A fitted model's guesses for materials that may not exist (not calculations):

## InSn<sub>2</sub>Bi in R3m, no. 160, (11-20) surface plane
ML-r²SCAN+rVV10 results
surface energy: 0.54 J/m2

## LiOsIn<sub>26</sub>P<sub>26</sub> in F-43m, no. 216, (110) surface plane
ML-r²SCAN+rVV10 results
surface energy: 0.84 J/m2

## MgPt2Zn5 in Immm, (015) surface
ML-DFT-r2SCAN results
surface energy: 1.06 J/m2

## NaMg<sub>30</sub>InO<sub>32</sub> in P4/mmm, no. 123, (101) surface plane
ML-DFT-r2SCAN results
surface energy: 1.45 J/m2

## Y<sub>6</sub>Ag<sub>5</sub> in Immm, no. 71, (121) surface plane
ML-DFT-PBEsol results
surface energy: 1.09 J/m2

## Li<sub>3</sub>GdI<sub>3</sub>Br<sub>3</sub> in Cm, no. 8, (51-1) surface plane
ML-r²SCAN+rVV10 results
surface energy: 0.22 J/m2

## Li<sub>3</sub>AcTeO<sub>2</sub> in Cc, no. 9, (22-3) surface plane
ML-DFT-r2SCAN results
surface energy: 0.60 J/m2

## Mn16Si15O45(CO3) in P1, (10-1) surface
ML-r²SCAN+U results
surface energy: 0.83 J/m2

## CoRu<sub>3</sub> in P6<sub>3</sub>/mmc, no. 194, (10-11) surface plane
ML-DFT-r2SCAN results
surface energy: 3.01 J/m2

## GdCu<sub>2</sub>O<sub>4</sub> in P-1, no. 2, (01-1) surface plane
ML-DFT-r2SCAN results
surface energy: 1.13 J/m2

## Zr<sub>5</sub>Zn<sub>4</sub> in I4/mmm, no. 139, (110) surface plane
ML-DFT-r2SCAN results
surface energy: 1.75 J/m2

## Ac<sub>4</sub>Pt<sub>3</sub>S in P6<sub>3</sub>/mmc, no. 194, (0001) surface plane
ML-DFT-r2SCAN results
surface energy: 0.78 J/m2

## Li<sub>5</sub>SiSb<sub>4</sub> in P4/m, no. 83, (120) surface plane
ML-DFT-r2SCAN results
surface energy: 0.34 J/m2

## K<sub>3</sub>SbS<sub>3</sub> (potassium thioantimonite) in P2<sub>1</sub>3, no. 198, (111) surface plane
ML-r²SCAN+rVV10 results
surface energy: 0.38 J/m2

## Sr10Sb4O3 in I4/mmm, (103) surface
ML-DFT-r2SCAN results
surface energy: 0.47 J/m2

## ordered NiAl<sub>0.5</sub>Ga<sub>0.5</sub> in Fm-3m, no. 225, (111) surface plane
ML-DFT-r2SCAN results
surface energy: 1.88 J/m2